Machine-learning estimates, not calculations

Within surrogate r2SCAN+rVV10, Ti3AlN (110) [Pm-3m] deposited on Ru2Si (100) [Pnma] is found to have a work of separation of 6.3 J/m2.